InLa3N in Cm
functional: ML-r2SCAN+rVV10
estimated band gap: 0.00 eV